# A fitted model's guesses for materials that may not exist (not simulated directly)

| Compound | Symmetry | Theory | Predicted band gap [eV] |
|---|---|---|---|
| rhombohedral Ga$_6$Cd$_4$Mg$_2$Ca$_3$P$_{12}$ | R3, No. 146 | ML-DFT-PBEsol | 0.98 |
| cubic Pd$_2$La$_4$N | F$\bar{4}$3m, No. 216 | ML-DFT-r2SCAN | 0.00 |